According to ML-r²SCAN, Li2MgHfThN4 in #11 has an estimated energy band gap of 1.7 eV.